Output of a DFT surrogate for materials that may not exist (not calculations).

[ML-hybrid DFT (HSE06)] amorphous Sr54Si46 oxynitride with 30% N (remark: a learned potential made the glass): predicted band gap E_g including band-tail states = 3.6 eV
[ML-DFT (r2SCAN)] amorphous As56Pt44 oxynitride with 22% N (remark: a learned potential made the glass): predicted band gap E_g including band-tail states = 2.1 eV